Crystal & Symmetry & Theory & Remark & Spin polarisation of current [%] \\
\hline
FeNi15Ir2Pt2 & I-4m2 & ML-r2SCAN & - & 55 \\
Mo$_2$CrPd & P4/mmm & ML-r2SCAN & - & -4 \\
W$_3$MnB$_3$ & Cmcm & ML-r2SCAN & - & -13 \\
Mn3NiCu4 & Pmmm & ML-r2SCAN & - & 36 \\
AlV$_3$GeN & I4/mmm & ML-r2SCAN & - & -4 \\
Sc$_{12}$Fe$_6$Bi$_9$P$_2$ & Imm2 & ML-r2SCAN & - & 16 \\
Mg5Fe14Ir5 & I4/mmm & ML-r2SCAN & - & 60 \\
MnCu14Si & Cmmm & ML-r2SCAN & - & 21 \\
CrIr$_{14}$Y & P4/mmm & ML-r2SCAN & - & 7 \\
CeRu₃C₂ & P6/mmm, no. 191 & ML-r2SCAN & - & -12 \\
PrCo₂Al₈ & Pbam, no. 55 & ML-r2SCAN & 4f moments left out & 15 \\
Pt$_5$Zn$_6$Cu & Immm & ML-r2SCAN & - & 27 \\
Ni9CuIr2 & P4/mmm & ML-r2SCAN & - & 36 \\
CrFeZnPt & I-4m2 & ML-r2SCAN & - & 18 \\
Ag$_2$Ni$_3$PtGe$_4$ & P-4m2 & ML-r2SCAN & - & 22 \\
Mg$_5$Ti$_8$Nb$_5$AlRu & Cmmm & ML-r2SCAN & - & 3 \\